{"compound": "As3Ba5Br", "space_group": "I4/mcm", "system": "vacancy-mediated barium self-diffusion, ion charge: 2, path: the easiest", "method": "ML-r2SCAN+rVV10 on a learned potential's paths", "migration barrier Em [eV]": 0.67}
{"compound": "GaMnPo2", "space_group": "P2_1/m", "method": "ML-r2SCAN", "plasma frequency [eV]": 1.85}
{"compound": "β-Ga1.25Al0.75O3–β-AlGaO3 heterointerface, (010) orientation, at the in-plane lattice constant of β-Al0.5In0.5GaO3", "method": "an ML model of a dielectric-dependent hybrid+SOC", "remark": "this method failed a lab check", "VBM of the first layer relative to the second layer [eV]": 0.04}
{"compound": "AgS3SrY", "space_group": "C2/m", "method": "ML-r2SCAN", "average electron effective mass [m_0]": 0.42}